Rough figures, taken from calculations and perturbed at random

approximate HSE06 gives a complex of Ti substituting for Si and Ga substituting for Si at nearest-neighbour separation in 4H-SiC a binding energy (positive if they attract) (Ga_Si(0) + Ti_Si(0) → Ga_Si–Ti_Si(0)) of 0.51 eV.

approximate HSE06 gives a single N atom replacing O with the Si-on-Sc substitution as its nearest neighbour in bixbyite Sc2O3 a binding energy in the neutral charge state of 3.74 eV.

approximate HSE06 predicts that W on Hf's site next to interstitial O in baddeleyite-type HfO2 (remark: W_Hf–O_i(-2) is lower with its parts further apart; the host may rearrange around W_Hf–O_i(-3)) has a -2/-3 level relative to the VBM of 4.94 eV.

approximate HSE06 predicts that a nearest-neighbor pair of lanthanum at an aluminum site and a fluorine atom occupying an oxygen site in α-Al2O3 has a binding energy (positive if they attract) (between neutral defects) of 1.41 eV.

approximate HSE06 predicts that a nearest-neighbor pair of Mg in place of one Al atom and Be substituting for Al in w-AlN has a binding energy (positive if they attract) (Fermi level at mid-gap) of -0.62 eV.

approximate HSE06 gives the P_Si-V_O complex in hafnon, HfSiO4 an energy gain upon P_Si(+1) + v_O(+2) → P_Si–v_O(+3) of -0.91 eV.

approximate HSE06 gives the H_i defect in the first coordination shell of Li on the Zn sublattice in InGaZnO4 (P2/m) (an ordered alloy) a reaction energy gain for Li_Zn(-1) + H_i(+1) → Li_Zn–H_i(0) of 0.75 eV.

approximate HSE06 predicts that the La_Zr-Sc_Hf pair in HfZrO4 (Pc) (an ordered alloy) has a binding energy (positive if they attract) (between neutral defects) of 1.14 eV.

approximate HSE06 gives Ta at a site normally held by W with substitutional N on the Se site as its nearest neighbour in bulk 2H-WSe2 a binding energy of the -1 complex of 0.24 eV.

approximate HSE06 gives interstitial Na immediately neighbouring Zr occupying one Si site in alpha-quartz SiO2 (P3221) (remark: the host may rearrange around Zr_Si–Na_i(-1); the host may rearrange around Na_i(-1)) a Fermi-level-dependent binding energy at the conduction band's bottom of 0.94 eV.

approximate r2SCAN gives C_Si bound to a nearest-neighbour Si vacancy in the -1 charge state in Si (diamond-cubic, unpaired electrons: 1) an energy barrier for diffusion (excluding formation) (in all three dimensions) of 3.31 eV.

approximate HSE06 predicts that Al on Ti's site next to N on O's site in anatase TiO2 has a +4/+1 ionization level above the VBM of 1.79 eV.

approximate HSE06 gives the C_O-Nb_Zr complex in monoclinic ZrO2 (P21/c) a pair binding energy (C_O(-2) + Nb_Zr(0) → C_O–Nb_Zr(-2)) of 0.57 eV.

approximate r2SCAN predicts that In_Mg + V_Mg complex [-1] in MgO (Fm-3m) (rock-salt) has a rate-limiting migration barrier (in all three dimensions) of 2.32 eV.

approximate HSE06 gives a vacancy on the Be sublattice next to a single Li atom replacing Be in α-BeO (remark: Li_Be–v_Be can rearrange into a lower defect) a binding energy of the pair in charge state -3 of -1.05 eV.